ML estimates for known or invented materials.

According to ML-HSE06 hybrid DFT, C13H17ClBr2O3S in P-1 has an estimated band gap of 4.83 eV.

At the ML-HSE06 hybrid DFT level, CoN in P63mc shows an estimated band gap of 0.00 eV.